Estimates from a network trained on simulations for known or invented materials (not first-principles results).

ML-r²SCAN+rVV10 run on monoclinic Pd5B2 (100) with a bcc Ta (110) overlayer (remark: this method failed a lab check) finished: work of separation = 4.46 J/m²
ML-DFT-r2SCAN run on nickel, Li in dilute solid solution finished: heat of solution from its element = 0.31 eV
ML-DFT-r2SCAN run on cubic Y4IrAg (space group F-43m) finished: bulk modulus = 68 GPa
ML-r²SCAN+rVV10 run on amorphous Si0.64Zr0.36O2 (remark: a learned potential made the glass) finished: Young's modulus = 75 GPa
ML-r²SCAN+rVV10 with HSE06 band edges run on tetragonal MoO2 (100)/tetragonal FeF2 (101) (remark: this method failed a lab check) finished: electron barrier = 2.09 eV
ML-DFT-HSE06 run on Cs2LiCeBr6 (space group Fm-3m) finished: estimated band gap = 4.58 eV
ML-DFT-HSE06 run on cubic Cs2AgGaF6 (space group Fm-3m) finished: energy of formation = -2.58 eV/atom
an ML model of a learned potential run on amorphous Al40La36As24 oxynitride with 8% N finished: density = 4.62 g/cm³
ML-r²SCAN+rVV10 run on ZnO (10−10) (wurtzite type)/Ir (001) interface (remark: this method failed a lab check) finished: work of separation = 2.21 J/m²
ML-DFT-r2SCAN run on orthorhombic ZrNi3 (space group Pmmn), (001) face finished: adsorption energy of CH3 by r2SCAN = 0.16 eV
ML-DFT-r2SCAN run on KMgFe13O21 (space group P-31m) finished: energy of formation = -1.76 eV/atom
ML-HSE06 + spin-orbit coupling run on In0.1875Al0.125Ga0.6875As/Zn0.75Cd0.25S0.5Te0.5 interface, pseudomorphic on InP(110) (remark: this method failed a lab check) finished: hole barrier from the first layer into the second = 0.53 eV
ML-r²SCAN+rVV10 with HSE06 band edges run on P-3m1 CaMg2Bi2(0001) on P-3m1 MgI2(0001) finished: valence offset (film less substrate) = 3.87 eV
ML-r²SCAN+rVV10 with HSE06 band edges run on monolayer MoS2 on Bi(0001) (remark: this method failed a lab check) finished: electron barrier = 0.18 eV
ML-DFT-r2SCAN run on gold, Si in dilute solid solution finished: heat of solution from its element = 0.98 eV
ML-r²SCAN+rVV10 with HSE06 band edges run on bcc Ta (110)/tetragonal ZnGeP2 (101) (remark: this method failed a lab check) finished: electron barrier = 1.10 eV